Estimates only: a machine-learned model predicted what each named method would give, and no value below is a calculation or measurement. Some random noise has been added.

[ML-predicted r2SCAN] The bulk-to-interface segregation energy for an interface between TiNi₂Ga and Si(111) containing one Zr atom in an interstitial position (remark: an idealized interface) is -1.7 eV.
The ML-predicted r2SCAN number for the best-site segregation energy of Mg occupying one Si site at the interface that Si(110) forms with Cr₃Ga (relaxed from COD 1524415) (remark: an idealized interface) is about -2.7 eV.
ML-predicted r2SCAN segregation energy (dopant energy at the best interface site minus that inside the semiconductor) for the ZrVSi/Si(001) heterointerface hosting Ga occupying one Si site (remark: an idealized interface): -1.1 eV.
Method: ML-predicted r2SCAN; property: dopant segregation energy (positive if the dopant prefers the semiconductor interior to every interface site); structure: Zn at a site normally held by Si placed at the Ni₃Ge-on-SiGe(001) interface (remark: an idealized interface); value: about -1.0 eV.
Applied to the B-on-Ge substitution at the buried interface of Au-covered Ge(001) (remark: an idealized interface), ML-predicted r2SCAN gives the interfacial dopant segregation energy as 0.01 eV.
The ML-predicted r2SCAN functional places the interfacial dopant segregation energy for the S_i defect at the junction of TaNi₂ (relaxed from COD 1522278) and SiGe(001) (remark: an idealized interface) at -1.9 eV.
